{"compound": "tetragonal TaSe(110) surface", "space_group": "I4_1md, no. 109", "method": "ML-r2SCAN", "work function φ [eV]": 3.9}